{"formula": "PrCo₂Al", "sg": "Pmma, no. 51", "case": "(001) face", "xc": "ML-RPBE", "adsorption energy of H by RPBE [eV]": -0.40}